Learned estimates of DFT results for possibly hypothetical materials (not calculations)

Compound  Functional  Remark  Result
In0.4375Al0.5625As0.375Sb0.625/ZnS0.0625Te0.9375 on GaSb(001)  ML-HSE06 + SOC  this method failed a lab check  hole barrier from the first layer into the second 0.34 eV
a-SiO2/a-HfO2 interface with Mo–Li oxide interlayer (cation ratio 75:25)  ML-r2SCAN meta-GGA  a learned potential made the glass; this method failed a lab check; the HfO2 is largely crystalline  threshold shift -0.570 V